Values estimated by a neural network for materials that may not exist (not first-principles results):

formula; symmetry; system; functional; remark; result
tetragonal Ba2 Ca3 Cu2 Mg3; P4/mbm; -; ML-DFT-r2SCAN; -; incompressibility 23.1 GPa
Co in the Ti matrix (T = 700 K); -; -; ML-DFT-r2SCAN; -; GB segregation free energy -0.66 eV
Y(10-10) contact to single-layer α-In2Se3 (tetrahedral In down); -; -; ML-r2SCAN+rVV10; -; unrelaxed work of separation W_sep 6.19 J/m2
monolayer SnS on Ta(110); -; -; ML-r2SCAN+rVV10 with HSE06 band edges; this method failed a lab check; electron barrier height 1.01 eV
Nb(110) contact to single-layer Bi2Te3; -; -; ML-r2SCAN+rVV10; -; unrelaxed work of separation W_sep 3.55 J/m2
Tl2GaAgGe2Se6; R-3; -; ML-DFT-HSE06; -; estimated bandgap energy 1.50 eV
tetragonal Ge1 O3 Y1; P4_12_12; -; ML-DFT-HSE06; -; electronic part of the relative permittivity (ε_el) 3.66
Nd3Sb5O12; P-1; (11-1) surface; ML-DFT-r2SCAN; -; surface energy σ 0.46 J/m2